# Values estimated by a neural network for possibly hypothetical materials (not first-principles results)

Q: What does ML-r2SCAN+rVV10 give for Ga3ScSb4 [P-43m]?
A: The mean linear thermal expansion at 300 K is 5.7 ppm/K.

Task: estimate the ML-r2SCAN+rVV10 result for CuBi2As [P4/mmm].
Answer: plasma frequency 8.12 eV